Compound & Method & Remark & Gravimetric density [g/cm³] \\
\hline
melt-quenched amorphous TaLaBaOx (Ta:La:Ba = 62:30:8) & ML-r2SCAN+rVV10 & a learned potential made the glass & 7.25 \\
melt-quenched amorphous Hf–Ge–Te (17 at.% Hf, 25 at.% Ge and 58 at.% Te) & ML-r2SCAN+rVV10 & a learned potential made the glass & 6.41 \\
melt-quenched amorphous AlSiGeOx (Al:Si:Ge = 50:27:23) & ML-r2SCAN+rVV10 & a learned potential made the glass & 3.14 \\
melt-quenched amorphous In–As–Te (4 at.% In, 10 at.% As and 86 at.% Te) & ML-r2SCAN+rVV10 & a learned potential made the glass & 5.68 \\